# Surrogate-model predictions for possibly hypothetical materials

CdSSe (Se content 43.75%)/InAlP (In content 87.5%), (001) orientation, at the in-plane lattice constant of InAs | ML-HSE06+SOC (remark: this method failed a lab check) | hole barrier from the first layer into the second layer -0.65 eV
SrPd2Al5 (space group Immm), (001) slab | ML-DFT-r2SCAN | WF 3.23 eV